Values estimated by a neural network

[ML-r2SCAN+rVV10 with HSE06 band edges] cubic TiN(100)/tetragonal SrAu2O4(100) (remark: this method failed a lab check): electron barrier height = 1.19 eV